Calculated results with some random noise added

With approximate r2SCAN, we obtain for migration of the indium interstitial in Si2N2O in Cmc21 (orthorhombic, q=+1) a migration barrier height along [0 0 1] of 0.96 eV. With approximate HSE06, we obtain for an yttrium dopant on an aluminum site complexed with a zirconium dopant on an aluminum site (Y(Al)–Zr(Al)) in AlN a binding energy of the complex (> 0 is attractive) for Fermi energy at the conduction band edge of 0.79 eV. Calculations on a gallium dopant on an indium site complexed with a nitrogen dopant on an oxygen site (Ga(In)–N(O)) in cubic In2O3 with approximate HSE06 yield a charge-state transition level (3+/2+) referenced to the VBM of 1.65 eV. Calculations on a carbon dopant on a phosphorus site complexed with a silicon dopant on an indium site (C(P)–Si(In)) in InP with approximate HSE06 yield a binding energy of the complex (> 0 is attractive) for C(P)′ + Si(In)^• ⇌ (C(P)–Si(In))^× of 0.47 eV. With approximate HSE06, we obtain for a germanium dopant on a gallium site complexed with a germanium dopant on a gallium site (Ge(Ga)–Ge(Ga)) in GaN a binding energy of the complex (> 0 is attractive) for Ge(Ga)^• + Ge(Ga)^• ⇌ (Ge(Ga)–Ge(Ga))^•• of -1.02 eV. Calculations on a hafnium vacancy complexed with an oxygen vacancy (V(Hf)–V(O)) in ZrHfO4 in Pc (ordered mixed crystal) with approximate HSE06 (remark: the host may rearrange around v_Hf–v_O(0); v_Hf can rearrange into a lower defect) yield a binding energy of the complex (> 0 is attractive) for V(Hf)′′ + V(O)^•• ⇌ (V(Hf)–V(O))^× of 1.96 eV. With approximate HSE06, we obtain for F on O's site next to N on O's site in ZrSiO4 in I41/amd (remark: the host may rearrange around F_O–N_O(-2); the host may rearrange around F_O(-1)) a binding energy of the complex (> 0 is attractive) for Fermi level at the host's own trapped electron's level of -0.28 eV. With approximate HSE06, we obtain for a nitrogen dopant on a carbon site complexed with a carbon vacancy (N(C)–V(C)) in 4H-SiC in P63mc a charge-state transition level (0/1-) referenced to the VBM of 2.51 eV. Calculations on a tin dopant on a gallium site complexed with a zinc vacancy (Sn(Ga)–V(Zn)) in ZnGaInO4 in P2/m (ordered mixed crystal) with approximate HSE06 (remark: the host may rearrange around v_Zn(0)) yield a binding energy of the complex (> 0 is attractive) for neutral defects of 2.67 eV. Calculations on In on Zn's site next to interstitial H in zinc-blende ZnSe in F-43m with approximate HSE06 yield a binding energy of the complex (> 0 is attractive) for Fermi energy at the valence band edge of -0.18 eV. With approximate HSE06, we obtain for Ga on Sn's site next to a vacancy of O in rutile SnO2 in P42/mnm (remark: at or just beyond a band edge in HSE06) a charge-state transition level (1+/0) referenced to the VBM of 2.9 eV. With approximate HSE06, we obtain for Si on Hf's site next to interstitial Cu in monoclinic HfO2 in P21/c a binding energy of the complex (> 0 is attractive) for Si(Hf)′ + Cu(i)^• ⇌ (Si(Hf)–Cu(i))^× of 2.33 eV. With approximate HSE06, we obtain for Te on As's site next to a vacancy of As in zinc-blende GaAs in F-43m (remark: the host may rearrange around Te_As–v_As(0); Te_As–v_As can rearrange into a lower defect) a charge-state transition level (2+/0) referenced to the VBM of 0.64 eV. Calculations on Au on Si's site next to In on Si's site in diamond cubic Si in Fd-3m with approximate HSE06 (remark: at or just beyond a band edge in HSE06) yield a charge-state transition level (2+/1+) referenced to the VBM of 0.05 eV. Calculations on a germanium vacancy complexed with hydrogen at an interstitial site (V(Ge)–H(i)) in rutile GeO2 in P42/mnm with approximate HSE06 (remark: v_Ge–H_i can rearrange into a lower defect; v_Ge can rearrange into a lower defect) yield a binding energy of the complex (> 0 is attractive) for Fermi energy at mid-gap of 3.47 eV. Calculations on a silicon vacancy complexed with oxygen at an interstitial site (V(Si)–O(i)) in β-Si3N4 with approximate HSE06 (remark: v_Si–O_i can rearrange into a lower defect; v_Si can rearrange into a lower defect) yield a binding energy of the complex (> 0 is attractive) for V(Si)^× + O(i)^• + 2 h⁺ ⇌ (V(Si)–O(i))^••• of 4.46 eV. With approximate HSE06, we obtain for the oxygen self-interstitial complexed with the oxygen self-interstitial (O(i)–O(i)) in α-quartz SiO2 in P3221 a binding energy of the complex (> 0 is attractive) for O(i)′ + O(i)′ ⇌ (O(i)–O(i))′′ of 0.89 eV. Calculations on a carbon dopant on a sulfur site complexed with hydrogen at an interstitial site (C(S)–H(i)) in tungstenite (WS2) in P63/mmc with approximate HSE06 yield a binding energy of the complex (> 0 is attractive) for Fermi energy at mid-gap of 3.85 eV. Calculations on a hafnium dopant on a gallium site complexed with an oxygen vacancy (Hf(Ga)–V(O)) in β-Ga2O3 with approximate HSE06 (remark: Hf_Ga–v_O(+3) has rearranged away from the named sites) yield a binding energy of the complex (> 0 is attractive) for Fermi level at the host's own trapped hole's level of -0.7 eV. Calculations on a magnesium dopant on an aluminum site complexed with hydrogen at an interstitial site (Mg(Al)–H(i)) in theta-Al2O3 with approximate HSE06 yield a charge-state transition level (0/2-) referenced to the VBM of 5.28 eV. Calculations on a bismuth substitutional complexed with a single vacancy (Bi(Ge)–V(Ge)) in Ge with approximate HSE06 yield a binding energy of the complex (> 0 is attractive) for Bi(Ge)^• + V(Ge)′′ ⇌ (Bi(Ge)–V(Ge))′ of 1.85 eV. With approximate HSE06, we obtain for an antimony dopant on a silicon site complexed with a silicon vacancy (Sb(Si)–V(Si)) in zinc-blende SiGe in F-43m (ordered mixed crystal) (remark: Sb_Si–v_Si(-1) can rearrange into a lower defect; Sb_Si–v_Si can rearrange into a lower defect) a binding energy of the complex (> 0 is attractive) for Sb(Si)^• + V(Si)′′ ⇌ (Sb(Si)–V(Si))′ of 0.6 eV. Calculations on a fluorine dopant on an oxygen site complexed with a fluorine dopant on an oxygen site (F(O)–F(O)) in hafnon (HfSiO4) with approximate HSE06 (remark: F_O–F_O(0) has rearranged away from the named sites; the host may rearrange around F_O–F_O(0)) yield a binding energy of the complex (> 0 is attractive) for neutral defects of 2.02 eV. Calculations on an arsenic substitutional complexed with a single vacancy (As(C)–V(C)) in C in Fd-3m with approximate HSE06 yield a binding energy of the complex (> 0 is attractive) for As(C)^• + V(C)′ ⇌ (As(C)–V(C))^× of 6.93 eV.